At the ML model of a dielectric-dependent hybrid + spin-orbit coupling level, the junction between PbZrxTi1−xO3 (x = 0.75) and SrZrxHf1−xO3 (x = 0.25), coherently strained to (001)-oriented BiSc0.25In0.75O3 (remark: this method failed a lab check) shows a VBO (PbZr0.75Ti0.25O3 relative to SrZr0.25Hf0.75O3) of 1.26 eV. At the ML-DFT-r2SCAN level, LaZr2B12Ir4C8(1 3 0) surface (P42/n) shows a work function of 4.28 eV. According to ML-DFT-r2SCAN, NbCo2B2(0 0 1) surface (I4/mmm) has an oxygen adsorption energy calculated with the r²SCAN functional of -2.05 eV. At the ML-r2SCAN+rVV10 with HSE06 band edges level, a film of La (111) on Ti-terminated PbTiO3 (100) (tetragonal perovskite type) shows a φ_Bn of 0.26 eV. According to ML-DFT-HSE06, Ca2BiGaO5 (Ima2) has a clamped-ion dielectric permittivity ε(∞) of 4.22. According to ML-DFT-r2SCAN, nitrogen in titanium at 850 K has a free energy of grain boundary segregation of -0.04 eV. At the ML-r2SCAN with HSE06's shift level, amorphous Si0.72Al0.17Ca0.11Ox (remark: a learned potential made the glass; this method failed a lab check) shows an estimated E_g (Tauc) of 6.96 eV. According to ML-DFT-PBEsol, the (101) surface of NiNbON (P4/nmm) has a work function of 4.49 eV. According to ML-r2SCAN+rVV10, CdSc2Se4 (I-42m) has an isotropic average of the lattice thermal conductivity tensor at 300 K without isotopic disorder (phonon Boltzmann equation, r2SCAN meta-GGA) of 2.84 W/(m K). According to ML-r2SCAN+rVV10, Rh(111) on HfSi(111) (FeB structure) (remark: this method failed a lab check) has a reversible work per unit area to separate the interface into two free surfaces of 4.85 J/m^2. At the ML-DFT-r2SCAN level, Fe3SnSi (Pmm2) shows a modulus of rigidity (G) of 55 GPa. According to ML-DD-RSH-CAM, Pt substituting for Cd in MgCd3O4 (P-43m) (remark: further charges may be stable) has a charge-state transition level (+/0) referenced to the VBM of 2.34 eV. According to an ML model of a dielectric-dependent hybrid + spin-orbit coupling, the junction between KTaO3 and SrSnO3, coherently strained to (001)-oriented GdScO3 (remark: this method failed a lab check) has a CBO (SrSnO3 relative to KTaO3) of 0.31 eV. According to ML-RPBE, Ge3Si(1 0 0) surface (Cmmm) has a surface formation energy of 0.84 J/m^2. According to ML-DFT-r2SCAN, Li2CdTiO4 (P21) has a bulk modulus of 70 GPa. According to ML-DFT-r2SCAN, the Tl/InGaAs2 (001) interface has a specific interfacial energy of 0.57 J/m^2.